These calculated values have been blurred a little, so none is exact.

Turning to C substituting for Al adjacent to C substituting for O in α-aluminium oxide (remark: a level of C_Al–C_O may be missing), the approximate HSE06 metastable (+2/+1) CTL below the CBM amounts to 5.4 eV.
According to approximate HSE06, the (+4/+2) CTL below the CBM for an oxygen divacancy in zircon-type hafnium(IV) silicate equals about 3.9 eV.
In this work, the pairing energy (energy cost of separating the pair) for B$_{\mathrm{Si}}$ (q = 0) + B$_{\mathrm{Si}}$ (q = 0) -> (B$_{\mathrm{Si}}$-B$_{\mathrm{Si}}$) (q = 0) for B on Si's site next to B on Si's site in Si2N2O (Cmc21) (remark: the host may rearrange around B_Si–B_Si(0)) at the approximate HSE06 level is 1.2 eV.
The approximate r2SCAN+rVV10 with HSE06 band edges functional places the hole injection barrier for a hexagonal MgB$_2$(0001) contact to TiO$_2$(112) (I4$_1$/amd) (remark: this method failed a lab check: a barrier's change between two metals on one substrate) at about 3.78 eV.
[approximate r2SCAN] The ΔE relative to the closest pair (lowest found, q = 0, d = 3.56 Å) for Ca substituting for Al adjacent to F substituting for O in alpha-aluminium oxide (#167) is 0.5 eV.
This section concerns Sc on Hf's site next to interstitial H in HfZrO4 (Pc, an ordered alloy), whose pairing energy (energy cost of separating the pair) for neutral defects in approximate HSE06 is 5.07 eV.
Here the ΔE$_{seg}$ (Si$_{0.25}$Ge$_{0.75}$ bulk → interface) for C in place of Ge or Si at the interface of Ge on Si0.25Ge0.75(001) (1.59×10¹⁴ per cm²) (remark: the alloy is an ordered stand-in) is given by approximate HSE06 as -0.01 eV.
Approximate PBE0 metastable (+3/+2) CTL above the VBM for Al substituting for Ga adjacent to C substituting for O in monoclinic gallia (remark: Al_Ga–C_O(+2) has rearranged away from the named sites; the host may rearrange around Al_Ga–C_O(+2)): 3.0 eV.
